Surrogate-model predictions

Q: What does ML-HSE06 give for a Be_i interstitial paired with a Mn atom at an interstitial site in bulk hexagonal BN?
A: The binding energy of the pair in charge state +4 is -2.64 eV.

Q: What does ML-HSE06 give for the C_Ge substitutional defect next to Te occupying one Ge site in diamond-cubic Ge (space group Fd-3m) (remark: shallow levels aren't counted)?
A: The E(+1/0) − E_VBM is 0.5 eV.

Task: estimate the surrogate HSE06 result for an extra Cu atom between lattice sites adjacent to the O vacancy in baddeleyite-type HfO2.
Answer: charge-conserving binding energy for v_O(+2) + Cu_i(+2) → v_O–Cu_i(+4) -0.62 eV

Q: What does ML-estimated HSE06 give for an Y atom occupying a Si site beside an O atom occupying a N site in β-Si3N4?
A: The binding energy for O_N(-1) + Y_Si(-1) → O_N–Y_Si(-2) is 0.38 eV.

Task: estimate the ML-predicted HSE06 result for C replacing an Al atom beside Be substituting for Al in α-Al2O3 (space group R-3c).
Answer: reaction energy gain for Be_Al(+1) + C_Al(+2) → Be_Al–C_Al(+3) 0.58 eV

Task: estimate the ML-estimated HSE06 result for Al interstitial [+3] in ZrO2 (space group P21/c) (monoclinic).
Answer: hopping barrier for long-range diffusion 2.25 eV

Q: What does ML-predicted HSE06 give for the nearest-neighbour pair of a single Li interstitial and I at a site normally held by N in wurtzite GaN (remark: shallow levels aren't counted)?
A: The ε(+3/+1) measured down from the conduction band edge is 0.77 eV.

Q: What does ML-HSE06 give for Pd substituting for Si immediately neighbouring the Na interstitial in diamond cubic Si (remark: shallow levels aren't counted)?
A: The transition level above valence band (0/-1) is 0.94 eV.

Task: estimate the ML-predicted r2SCAN result for the Ti_Mg-V_Mg pair with charge -2 in rock-salt MgO.
Answer: migration barrier 2.51 eV

Q: What does surrogate HSE06 give for the Ge_Ga-Li_i pair in zinc-blende GaAs (space group F-43m)?
A: The neutral complex dissociation energy is -0.08 eV.

Q: What does surrogate HSE06 give for Ti substituting for Zr beside Be in place of one Zr atom in HfZrO4 (space group Pc) (an ordered alloy)?
A: The binding energy for all-neutral constituents is 0.44 eV.

Task: estimate the estimated HSE06 result for a complex of a Si_C substitution and interstitial Li in 4H-SiC (space group P63mc) (remark: shallow levels aren't counted).
Answer: +1/-1 charge-state transition energy above the VBM 3.02 eV

Task: estimate the estimated HSE06 result for an interstitial N atom paired with the V_Al defect at nearest-neighbour distance in wurtzite AlN (space group P63mc) (remark: shallow levels aren't counted).
Answer: thermodynamic 0/-1 level above the valence band 2.89 eV

Q: What does surrogate HSE06 give for the 1NN complex of substitutional Si on the As site with the Ge_B substitutional defect in cubic BAs (space group F-43m)?
A: The binding energy (positive if they attract) (between neutral defects) is 2.5 eV.

Q: What does estimated HSE06 give for a F_i interstitial next to an extra, interstitial iron atom in c-In2O3?
A: The complex binding energy for total charge +2 is 1.03 eV.

Q: What does estimated HSE06 hybrid DFT give for Ca on La's site next to interstitial vanadium (V, which isn't a vacancy) in hexagonal La2O3 (space group P-3m1) (remark: shallow levels aren't counted)?
A: The transition level above valence band (0/-1) is 4.27 eV.